ML estimates for materials that may not exist:

[ML-r2SCAN with HSE06 band edges] LiInS2 (R-3m), Li vacancy, in the growth that favours it most (remark: further charges may be stable): defect formation enthalpy with the Fermi energy at midgap = 0.40 eV
[an ML model of the study of a defect (r2SCAN+rVV10, against HSE06's band edges)] AgBiI4 (P4122), interstitial Br (remark: further charges may be stable): ΔH_f of the defect at E_F = E_VBM + E_g/2 in its most favorable growth limit = 1.51 eV
[ML-r2SCAN+rVV10 with HSE06 band edges] Ag2SnTeS2 (Imm2, no. 44), Fe(Sn) defect, in the growth that favours it most (remark: further charges may be stable): defect formation enthalpy with the Fermi energy at midgap = 0.86 eV
[an ML model of the study of a defect (r2SCAN, against HSE06's band edges)] Ta3N5 (Cmcm, no. 63), Li(i) defect (remark: further charges may be stable): ΔH_f of the defect at E_F = E_VBM + E_g/2 in its most favorable growth limit = -0.39 eV